Estimates from a network trained on simulations for real and hypothetical materials (not calculations).

Crystal & Symmetry & Method & Density [g/cm³] \\
\hline
Sr3La3Nb2Ni2Ge14 & Cmmm & ML-r2SCAN meta-GGA & 6.50 \\
Zn4GaSc4 & I4/mmm & ML-r2SCAN meta-GGA & 5.23 \\
SrTi2Si2C & I4/mmm & ML-r2SCAN meta-GGA & 3.98 \\
Pd2MnTe6 & C2/m & ML-r2SCAN+rVV10 & 7.16 \\
Hf3Co6Sn3GeO20 & C2/m & ML-r2SCAN+U & 7.07 \\
KGdP4O12 & P21/c & ML-r2SCAN meta-GGA & 3.58 \\
CaMnNiF6 & Pmm2 & ML-r2SCAN+U & 3.97 \\
MnCr2Te4 & C2/m & ML-r2SCAN meta-GGA & 6.17 \\
V3MgFe4O12 & Im-3 & ML-r2SCAN+U & 4.89 \\
CsSc10Zr4S24 & P2/m & ML-r2SCAN+rVV10 & 2.95 \\
V5Pd4CuSn5 & Imm2 & ML-r2SCAN meta-GGA & 8.04 \\
Mg3Cu2Zn & P4/mmm & ML-r2SCAN meta-GGA & 4.63 \\
BaAu2SiSeS3 & P1 & ML-r2SCAN+rVV10 & 6.17 \\
K4Hf2Ge3O12 & R-3c & ML-r2SCAN meta-GGA & 4.93 \\
KSrPb2Hf2CrGeS12 & P1 & ML-r2SCAN meta-GGA & 4.80 \\
C20H10F10 & P-1 & ML-r2SCAN+rVV10 & 1.79 \\